Calculated results with some random noise added

formula	case	theory	(2+/+) CTL above the VBM [eV]
corundum (Al2O3)	complex of oxygen-site chlorine and aluminum-site gallium	approximate HSE06	-0.02